Surrogate-model predictions

When Ti on Ca's site next to interstitial H in fluorite CaF2 is calculated with surrogate HSE06, the binding energy when E_F lies at mid-gap is 0.21 eV.

We ran surrogate HSE06 on a nearest-neighbor pair of zirconium substituting for indium and a Si_In substitution in zinc-blende InP and found that its binding energy (Fermi level at the conduction band's bottom) is -0.28 eV.

When Ga substituting for O as a nearest neighbour of a single P atom replacing Zr in monoclinic ZrO2 is calculated with ML-HSE06 (remark: shallow levels aren't counted), the +6/+4 level, VBM-referenced is 1.66 eV.

When a Co atom at an interstitial site next to a Ni interstitial in diamond is calculated with ML-estimated HSE06, the neutral complex dissociation energy is 1.67 eV.

When a vacancy of O next to interstitial Na in α-quartz SiO2 is calculated with estimated HSE06, the complex binding energy for total charge 0 is 1.35 eV.

When the 0 state of Ti_i in SnO in P4/nmm (tetragonal) is calculated with ML-predicted r2SCAN, the migration enthalpy is 1.06 eV.

When boron replacing an indium atom next to substitutional magnesium on the indium sublattice in bixbyite In2O3 in Ia-3 is calculated with ML-HSE06 (remark: shallow levels aren't counted), the +1/0 level, VBM-referenced is 0.67 eV.

We ran ML-estimated HSE06 on the nearest-neighbour pair of substitutional Sb on the Al site and Ge occupying one Al site in α-Al2O3 in R-3c and found that its binding energy (positive if they attract) (between neutral defects) is 0.46 eV.

When the -2 state of C on interstitial sites in ZnO (wurtzite) is calculated with ML-predicted r2SCAN, the migration energy is 1.4 eV.

We ran ML-predicted r2SCAN on Sn on interstitial sites in the +2 charge state in zinc-blende ZnS and found that its migration barrier is 1.01 eV.

We ran surrogate r2SCAN on migration of interstitial Zr in Si in Fd-3m (diamond-cubic, charge +2) and found that its kinetic barrier to long-range diffusion is 1.85 eV.

When a nearest-neighbor pair of Be substituting for Hf and an As_Si substitution in zircon-type HfSiO4 is calculated with ML-estimated HSE06, the binding energy (attraction positive) for As_Si(+1) + Be_Hf(+1) → As_Si–Be_Hf(+2) is 0.21 eV.